ML estimates (not simulated directly).

We ran ML-DFT-r2SCAN on Y4AuCu3 (space group P4/mmm) and found that its second-order elastic constant C44 is 36 GPa.
We ran ML-r²SCAN+rVV10 on the (1 1 0) face of TcF4 (technetium tetrafluoride) (space group P2/c) and found that its mean in-plane tensile surface stress is 0.0 N/m.